| formula | method | valence offset (film less substrate) [eV] |
|---|---|---|
| Pbcn CaB2O4(001) on Pmc21 InGaN2(100) [wurtzite (11-20)] | ML-r2SCAN+rVV10 with HSE06 band edges | -2.05 |
| Fm-3m ScN(100) on F-43m CuI(110) | ML-r2SCAN+rVV10 with HSE06 band edges | 0.09 |
| R-3m NaHF2(01-12)/F-43m ZnTe(110) | ML-r2SCAN+rVV10 with HSE06 band edges | -5.60 |
| F-43m LiAlGe(110)/Pnma BaCeO3(001) | ML-r2SCAN+rVV10 with HSE06 band edges | 3.33 |
| Fm-3m BaSe(100)/P63/mmc AgAlO2(11-20) | ML-r2SCAN+rVV10 with HSE06 band edges | 0.86 |
| P63mc ZnS(10-10)/P-3m1 BaMg2Sb2(0001) | ML-r2SCAN+rVV10 with HSE06 band edges | -1.57 |
| R-3m NaYS2(10-14)/Pnma CaSnO3(010) | ML-r2SCAN+rVV10 with HSE06 band edges | 1.69 |
| Fm-3m MgS(100)/Pnma MoO3(100) | ML-r2SCAN+rVV10 with HSE06 band edges | 2.60 |